Estimated by a model fitted to DFT

Pnma NiSi(011) on C2/m Zn2V2O7(111)
functional: ML-estimated r2SCAN+rVV10
remark: this method failed a lab check: work of separation
interfacial work of separation: 1.62 J/m2

film of cubic PdCu3(111) on chalcopyrite CuInTe2(001)
functional: ML-estimated r2SCAN+rVV10
remark: this method failed a lab check: work of separation
interfacial work of separation: 1.74 J/m2

R-3c Ti2O3(0001) on R-3c CaCO3(0001)
functional: ML-estimated r2SCAN+rVV10
remark: this method failed a lab check: work of separation
interfacial work of separation: 1.3 J/m2

Fm-3m Mg2Sn(111) on R-3m LiCoO2(0001)
functional: ML-estimated r2SCAN+rVV10
interfacial work of separation: 1.31 J/m2

AgMg(110) on top of YSi(010)
functional: ML-estimated r2SCAN+rVV10
remark: this method has passed no lab check, and failed one on pairs that react
interfacial work of separation: 1.54 J/m2

film of hexagonal TaB2(10-11) on rhombohedral CuAlO2(01-12)
functional: ML-estimated r2SCAN+rVV10
remark: this method failed a lab check: work of separation
interfacial work of separation: 0.99 J/m2

P63/mmc Ru(10-10) on I4/mmm TaNi2(001)
functional: ML-estimated r2SCAN+rVV10
interfacial work of separation: 5.1 J/m2

film of B32 LiGa(111) on hexagonal VP(10-10)
functional: ML-estimated r2SCAN+rVV10
interfacial work of separation: 1.24 J/m2